Cd2OH2 (space group Ibam); ML-r2SCAN shifted to the HSE06 gap; refractive index at 589 nm (along c) 2.42
CuRuF6 (space group R-3); ML-r2SCAN+U shifted to the HSE06 gap; refractive index at 589 nm (along c) 2.32
W3S2Se4 (space group P-3m1); ML-r2SCAN+rVV10 shifted to the HSE06 gap; refractive index at 589 nm (along c) 3.12
Ge11H12ClAs (space group P21); ML-r2SCAN+rVV10 shifted to the HSE06 gap; refractive index at 589 nm (along c) 2.78
Sr2B2O5 (space group Immm); ML-r2SCAN shifted to the HSE06 gap; refractive index at 589 nm (along c) 1.67
LiScTeS (space group P3m1); ML-r2SCAN+rVV10 shifted to the HSE06 gap; refractive index at 589 nm (along c) 2.75
LiNbO3 (space group R3m); ML-r2SCAN shifted to the HSE06 gap; refractive index at 589 nm (along c) 2.15
PtInWO6 (space group P42nm); ML-r2SCAN+U shifted to the HSE06 gap; refractive index at 589 nm (along c) 3.00
Mg4ThN4 (space group I4/m); ML-r2SCAN shifted to the HSE06 gap; refractive index at 589 nm (along c) 2.69
LiZnNpTe3 (space group Cmcm); ML-r2SCAN+rVV10 shifted to the HSE06 gap; refractive index at 589 nm (along c) 3.27
NiZrSnO6 (space group P321); ML-r2SCAN+U shifted to the HSE06 gap; refractive index at 589 nm (along c) 2.65
EuBiV2O8 (space group I-4m2); ML-r2SCAN shifted to the HSE06 gap; refractive index at 589 nm (along c) 2.30
Bi2ZnB2S7 (space group Pba2); ML-r2SCAN shifted to the HSE06 gap; refractive index at 589 nm (along c) 3.07
TlInMgF6 (space group P42nm); ML-r2SCAN shifted to the HSE06 gap; refractive index at 589 nm (along c) 1.60
CsK2Au3P2 (space group P2/c); ML-r2SCAN shifted to the HSE06 gap+SOC; refractive index at 589 nm (along c) 3.31
Ac2SbVO6 (space group R3); ML-r2SCAN+U shifted to the HSE06 gap; refractive index at 589 nm (along c) 2.30